Predictions of a model fitted to DFT:

1. tetragonal BaZrInFe2 in I-4m2: ML-r²SCAN bulk modulus (K) 52 GPa
2. cubic Sc10V2As2C5 in P4_332: ML-r²SCAN C44 68.5 GPa